crystal & space group & case & method & remark & result \\
\hline
rhombohedral PrAlO$_3$ (01-12) grown on cubic NaBr (100) & - & - & ML-r2SCAN+rVV10 with HSE06 band edges & 4f levels left out & valence band step from NaBr to PrAlO$_3$ 0.63 eV \\
TcTe$_2$(110) surface & No. 205 & from the bulk band edges & ML-HSE06 & - & valence band maximum below the vacuum level 5.11 eV \\
lithiophosphate-structured Li$_3$PO$_4$ (010)/Ni (001) interface & - & - & ML-r2SCAN+rVV10 with HSE06 band edges & - & electron barrier height 4.11 eV \\
Cu$_2$Mg$_4$Se$_{14}$Sr$_9$ & No. 12 & Li atom occupying a Sr lattice site ($\mathrm{Li_{Sr}}$) & ML-r2SCAN with HSE06 band edges & further charges may be stable & (0/1-) defect level above the top of the valence band 0.47 eV \\
amorphous Si64Co36 oxynitride with 16% N & - & - & an ML model of a learned potential & - & mass density 2.90 g cm⁻³ \\
IrKP$_2$S$_7$(001) surface & No. 5 & from the bulk band edges & ML-r2SCAN & - & valence band maximum below the vacuum level 4.94 eV \\
sodalite-type Al$_6$O$_{12}$SeSr$_4$ & - & - & ML-HSE06 & - & electronic contribution to the dielectric constant 2.71 \\
NbPtZr$_2$(111) surface & No. 123 & - & ML-r2SCAN & - & E$_{vac}$ − E$_F$ 4.01 eV \\
K-doped Ni at 400 K & - & - & ML-r2SCAN & - & free energy of solute segregation to grain boundaries -2.03 eV \\
LaAuF6 & Pna21 & - & ML-r2SCAN & - & ΔE$_f$ -2.81 eV/atom \\
NiSn(AlO3)2 & R-3 & - & ML-r2SCAN+U and HSE06 & - & static dielectric constant κ 9.6 \\
Ga$_3$Pt$_3$TiZr$_{22}$ & No. 123 & - & ML-r2SCAN & - & intrinsic resistivity at 300 K 96 micro-ohm cm \\
HfGe2O6 & Pccn & temperature: 300 & ML-r2SCAN & - & average lattice thermal conductivity κ$_L$ at 300 K without isotope scattering (Boltzmann transport equation, r2SCAN) 11.8 W/m-K \\
BTb & No. 166 & - & ML-r2SCAN+rVV10 & 4f levels left out & predicted bandgap 0.00 eV \\
Ba2InGaS5 & Cmc21 & - & ML-HSE06 & - & predicted bandgap 2.65 eV \\
TbZn$_3$ & No. 62 & neutral vacancy on the Zn sublattice ($\mathrm{V_{Zn}}$), Zn-rich & ML-r2SCAN & - & E$_f$ 1.22 eV \\
amorphous La50Si42Al8 oxide & - & - & ML-r2SCAN & a learned potential made the glass & formation energy -3.40 eV/atom \\
Ga$_{11}$Pd$_2$Pt$_7$ & No. 123 & - & ML-PBEsol & - & shear modulus 32.7 GPa \\
tetragonal PaAs$_2$ (001)/hexagonal CrSi$_2$ (10-10) interface & - & - & ML-r2SCAN+rVV10 with HSE06 band edges & this method failed a lab check & electron barrier height 1.11 eV \\
Ni2LaN & P63/mmc & neutral La vacancy, La-rich & ML-r2SCAN & - & E$_f$ 3.59 eV \\
In$_2$Mg$_8$Zn & No. 71 & - & ML-r2SCAN & - & bulk modulus B 43.7 GPa \\
tetragonal TiAl$_3$ (112)/orthorhombic Ca$_3$AsN (100) interface & - & - & ML-r2SCAN+rVV10 with HSE06 band edges & this method failed a lab check & electron barrier height 1.15 eV \\
CsCo(HCO$_2$)$_3$ & No. 182 & - & ML-r2SCAN+U and HSE06 & - & static dielectric constant κ 5.19 \\
Ga$_{0.25}$In$_{0.75}$As/Ga$_{0.8125}$In$_{0.1875}$As interface grown on GaAs(001) & - & - & ML-HSE06 + spin-orbit coupling & this method failed a lab check & conduction band step from In$_{0.75}$Ga$_{0.25}$As to In$_{0.1875}$Ga$_{0.8125}$As 0.34 eV \\